Output of a DFT surrogate for possibly hypothetical materials (not calculations):

We ran ML-r²SCAN+rVV10 on the Pd(001)/Li-terminated LiAlO$_{2}$(101) interface (remark: this method failed a lab check) and found that its work of separation is 0.86 J/m².

When the AgMg(110)/Pd-terminated PdCoO$_{2}$(0001) interface is calculated with ML-r²SCAN+rVV10 (remark: this method failed a lab check), the work of separation is 4.10 J/m².

We ran ML-r²SCAN+rVV10 on the Ta(110)/B$_{2}$O$_{3}$(01$\bar{1}$1) interface (remark: this method failed a lab check) and found that its work of separation is 0.87 J/m².

We ran ML-r²SCAN+rVV10 on the In(101)/Ta-terminated Ta$_{2}$AlC(0001) interface (remark: this method failed a lab check) and found that its work of separation is 3.16 J/m².

We ran ML-r²SCAN+rVV10 on the Al$_{3}$Sc(111)/MoN(10$\bar{1}$1) interface (remark: this method failed a lab check) and found that its work of separation is 3.17 J/m².

When In(101) on LiCl(001) (rock salt structure) is calculated with ML-r²SCAN+rVV10 (remark: this method failed a lab check), the work of separation is 0.25 J/m².

When Al(001) on LiTaO3(11−20) (lithium niobate structure) is calculated with ML-r²SCAN+rVV10 (remark: this method failed a lab check), the work of separation is 1.26 J/m².

When the Pb(111)/MoO$_{3}$(100) interface is calculated with ML-r²SCAN+rVV10 (remark: this method failed a lab check), the work of separation is 0.58 J/m².

We ran ML-r²SCAN+rVV10 on the Ir(111)/Nb-terminated NbB$_{2}$(0001) interface (remark: this method failed a lab check) and found that its work of separation is 6.33 J/m².

When the Pd(111)/ZrC(110) interface is calculated with ML-r²SCAN+rVV10 (remark: this method failed a lab check), the work of separation is 4.42 J/m².

When the Cd(0001)/TiSi-terminated Ti$_{5}$Si$_{3}$(0001) interface is calculated with ML-r²SCAN+rVV10 (remark: this method failed a lab check), the work of separation is 1.77 J/m².

When the In(101)/SrMoO$_{4}$(001) interface is calculated with ML-r²SCAN+rVV10 (remark: this method failed a lab check), the work of separation is 0.37 J/m².

When CuPd(110) on LaPO4(010) (monazite structure) is calculated with ML-r²SCAN+rVV10 (remark: this method failed a lab check), the work of separation is 0.69 J/m².

We ran ML-r²SCAN+rVV10 on K(110) on O-ended PtCoO2(0001) (delafossite structure) (remark: this method failed a lab check) and found that its work of separation is 2.06 J/m².

When the Ir(111)/Nb$_{2}$C(0001) interface is calculated with ML-r²SCAN+rVV10 (remark: this method failed a lab check), the work of separation is 6.28 J/m².

We ran ML-r²SCAN+rVV10 on Re(0001) on CaSnO3(001) (orthorhombic perovskite structure) (remark: this method failed a lab check) and found that its work of separation is 2.50 J/m².

We ran ML-r²SCAN+rVV10 on Ru(0001) on HfSiO4(100) (zircon structure) (remark: this method failed a lab check) and found that its work of separation is 1.19 J/m².

We ran ML-r²SCAN+rVV10 on the Os(0001)/CoSi(110) interface (remark: this method failed a lab check) and found that its work of separation is 4.22 J/m².

When the Sr(111)/LaOCl(001) interface is calculated with ML-r²SCAN+rVV10 (remark: this method failed a lab check), the work of separation is 0.38 J/m².

When Ir(001) on PbF2(111) (fluorite structure) is calculated with ML-r²SCAN+rVV10 (remark: this method failed a lab check), the work of separation is 0.96 J/m².

When the Li(110)/BaSO$_{4}$(100) interface is calculated with ML-r²SCAN+rVV10 (remark: this method failed a lab check), the work of separation is 0.59 J/m².

When the Cd(0001)/Ti-terminated Ti$_{3}$SiC$_{2}$(0001) interface is calculated with ML-r²SCAN+rVV10 (remark: this method failed a lab check), the work of separation is 2.93 J/m².

When the Al$_{3}$Sc(111)/W$_{2}$C(101) interface is calculated with ML-r²SCAN+rVV10 (remark: this method failed a lab check), the work of separation is 3.47 J/m².

When the CuAu(101)/KCl(001) interface is calculated with ML-r²SCAN+rVV10 (remark: this method failed a lab check), the work of separation is 0.40 J/m².